Estimated by a model fitted to DFT

Task: estimate the surrogate r2SCAN+rVV10 result for P-421c Pd4S(110) on P-62m CaP(10-10) (remark: this method failed a lab check: work of separation).
Answer: work of separation per unit area 2.8 J m⁻²

Task: estimate the surrogate r2SCAN+rVV10 result for Imma BaAg2(121) on P6/mmm HfB2(10-11).
Answer: work of separation per unit area 2 J m⁻²

Task: estimate the surrogate r2SCAN+rVV10 result for Pmmn TaNi3(010) on Fm-3m Ir(110).
Answer: work of separation per unit area 5.5 J m⁻²

Q: What does surrogate r2SCAN+rVV10 give for P-3m1 NiTe2(0001) on Cmcm ZrSi2(001)?
A: The work of separation per unit area is 1.1 J m⁻².

Q: What does surrogate r2SCAN+rVV10 give for Fd-3m LuRh2(111) on R-3m PdCoO2(0001)?
A: The work of separation per unit area is 4.8 J m⁻².

Task: estimate the surrogate r2SCAN+rVV10 result for Cmcm CaTi2O4(010) on Im-3m Nb(110).
Answer: work of separation per unit area 2.8 J m⁻²

Task: estimate the surrogate r2SCAN+rVV10 result for P4/nmm SrHBr(001) on P-3m1 Li2CeN2(0001).
Answer: work of separation per unit area 0.3 J m⁻²

Q: What does surrogate r2SCAN+rVV10 give for niobium-germanium(110) deposited on RbTmO2(10-14) (remark: this method failed a lab check: work of separation)?
A: The work of separation per unit area is 1.7 J m⁻².

Q: What does surrogate r2SCAN+rVV10 give for hafnium diboride (10-11) deposited on scandium diboride (10-11)?
A: The work of separation per unit area is 6.1 J m⁻².

Task: estimate the surrogate r2SCAN+rVV10 result for PdCoO2(01-12) deposited on tungsten carbide (10-11).
Answer: work of separation per unit area 3.2 J m⁻²

Task: estimate the surrogate r2SCAN+rVV10 result for I4/m Nb21S8(100) on R-3 MgPSe3(0001) (remark: this method failed a lab check: work of separation).
Answer: work of separation per unit area 2.1 J m⁻²

Q: What does surrogate r2SCAN+rVV10 give for BiTi8O7(010) deposited on Ba2PCl(0001) (remark: this method failed a lab check: work of separation)?
A: The work of separation per unit area is 0.7 J m⁻².

Q: What does surrogate r2SCAN+rVV10 give for TbMg(100) deposited on Ba4Sb2O(001) (remark: this method failed a lab check: work of separation)?
A: The work of separation per unit area is 1.1 J m⁻².

Q: What does surrogate r2SCAN+rVV10 give for Pm-3m NdB6(111) on Fm-3m TbAs(100)?
A: The work of separation per unit area is 1.1 J m⁻².

Task: estimate the surrogate r2SCAN+rVV10 result for SrNb4O6(001) deposited on Cu2HgSiTe4(001) (remark: this method failed a lab check: work of separation).
Answer: work of separation per unit area 1.1 J m⁻²

Task: estimate the surrogate r2SCAN+rVV10 result for LaCuO3(01-12) deposited on lithium fluoride (100) (remark: this method failed a lab check: work of separation).
Answer: work of separation per unit area 0.9 J m⁻²

Task: estimate the surrogate r2SCAN+rVV10 result for hexagonal cobalt(0001) deposited on V3Ge(111).
Answer: work of separation per unit area 4.3 J m⁻²

Q: What does surrogate r2SCAN+rVV10 give for tetragonal molybdenum dioxide (100) deposited on Ru2Si(010)?
A: The work of separation per unit area is 2 J m⁻².

Q: What does surrogate r2SCAN+rVV10 give for Pm-3m PrHg(110) on P4/mmm CoPt(001)?
A: The work of separation per unit area is 3.6 J m⁻².

Task: estimate the surrogate r2SCAN+rVV10 result for lanthanum dihydride (111) deposited on CuAu3(100).
Answer: work of separation per unit area 2.4 J m⁻²

Q: What does surrogate r2SCAN+rVV10 give for Pm-3m Pd3Sn(111) on P4/mmm Sr2Nb5O9(001)?
A: The work of separation per unit area is 1.4 J m⁻².

Q: What does surrogate r2SCAN+rVV10 give for Y2BiO2(103) deposited on Ta5B6(111)?
A: The work of separation per unit area is 2.3 J m⁻².

Q: What does surrogate r2SCAN+rVV10 give for InGaSb2(112) [zincblende (110)] deposited on ferroelectric orthorhombic hafnium oxide (110)?
A: The work of separation per unit area is 0.5 J m⁻².

Q: What does surrogate r2SCAN+rVV10 give for Hf3Te2(001) deposited on Ag3Sn(100)?
A: The work of separation per unit area is 0.6 J m⁻².